| compound | symmetry | system | method | remark | result |
|---|---|---|---|---|---|
| HfTiO4 | P21212 | interstitial S | an ML model of the study of a defect (r2SCAN, against HSE06's band edges) | further charges may be stable | mid-gap defect formation energy in the most favourable chemical-potential limit 2.1 eV |
| CsTa(AsO4)2 | C2/m | (20-1) surface, from the bulk band edges | ML-HSE06 hybrid DFT | - | ionization energy 8.8 eV |
| Cd7H3N2NaO6 | P3121 | - | ML-r2SCAN+rVV10 | without LO-TO splitting | highest-frequency Γ mode without LO–TO splitting 3150 1/cm |
| ZnO-Nb$_{2}$O$_{5}$-WO$_{3}$ glass (29.2 mol% WO$_{3}$ and 17 mol% Nb$_{2}$O$_{5}$, balance ZnO) | - | - | ML-r2SCAN+rVV10 | a learned potential made the glass | density 5.4 g/cm3 |